Output of a DFT surrogate for real and hypothetical materials

ML-r2SCAN+rVV10 run on magnesium thallium arsenide (MgTlAs) [P4/nmm] finished: average lattice thermal conductivity κ_L at room temperature without isotope scattering (Boltzmann transport equation, r2SCAN) = 1.16 W/m·K
ML-DFT-r2SCAN run on Fe6As4O15 [P-1], at 300 K finished: lattice thermal conductivity κ_l in the absence of isotopic disorder = 3.6 W/m·K
ML-r2SCAN+rVV10 run on CuGa6AsS5 [Cc], at 300 K finished: lattice thermal conductivity κ_l in the absence of isotopic disorder = 9.2 W/m·K
ML-DFT-r2SCAN run on CsIn(TeO3)BrCl [P21/c] finished: average lattice thermal conductivity κ_L at room temperature without isotope scattering (Boltzmann transport equation, r2SCAN) = 0.52 W/m·K
ML-DFT-r2SCAN run on cadmium indium gallium oxide (CdInGaO4) [P21/c], at 300 K finished: lattice thermal conductivity κ_l in the absence of isotopic disorder = 7.8 W/m·K
ML-DFT-r2SCAN run on titanium molybdenum nitride (Ti3MoN6) [Cmc21] finished: average lattice thermal conductivity κ_L at room temperature without isotope scattering (Boltzmann transport equation, r2SCAN) = 4.7 W/m·K
ML-DFT-r2SCAN run on Ce2Sn3GeO12 [C2/c], at 300 K finished: lattice thermal conductivity κ_l in the absence of isotopic disorder = 5.2 W/m·K
ML-DFT-r2SCAN run on calcium zinc boride (CaZnB14) [P4332], at 300 K finished: lattice thermal conductivity κ_l in the absence of isotopic disorder = 14.6 W/m·K
ML-DFT-r2SCAN run on BeSiP2 [Pna21] finished: average lattice thermal conductivity κ_L at room temperature without isotope scattering (Boltzmann transport equation, r2SCAN) = 102 W/m·K
ML-r2SCAN+rVV10 run on LiAl2AsS2 [I-4m2], temperature: 300 finished: average lattice thermal conductivity κ_L at room temperature without isotope scattering (Boltzmann transport equation, r2SCAN) = 34 W/m·K
ML-DFT-r2SCAN run on SBN50 (BaSrNb4O12) [P-4m2], at 300 K finished: lattice thermal conductivity κ_l in the absence of isotopic disorder = 2.88 W/m·K
ML-DFT-r2SCAN run on Sr4N2Po [Cmcm], at 300 K finished: lattice thermal conductivity κ_l in the absence of isotopic disorder = 1.68 W/m·K